Estimates, from a fitted model

Table. ML-estimated band-gap energy [eV].
ClGaO2 3.80
Ca0.75Eu0.25AgP 0.74
Ga0.15Al0.85N 5.46
CaSb2O4 3.29
Gd3Ge5Li3Mn4O20 3.56
KBe2YO3F2 (R32, #155) 7.49
AsBaTe3 0.84
Y2ZnS4 2.78
Ca0.4Zn0.6Se 2.83
Sr2MnSi2S6O 3.62
AgCdInS3 2.03
Cu0.92Ca0.08O 1.20
Cs2CdCuBr6 1.86
InO6SbMg2 4.05
Ga6PbS11 2.87
Ca0.94Sr0.06Te3O8 (C2/c, #15) 3.43
CuInSe4Pb2 1.05
LiDy2Ag3Se5 1.70
Y0.98Ce0.02MnPO 0.81
MgSnAs2 1.11
Rb3B6BrH12Se4 4.45
LuN0.95B0.05 1.68
Rb2LaTe2Cl9 3.13
Sn0.85Si0.15PSe3 1.76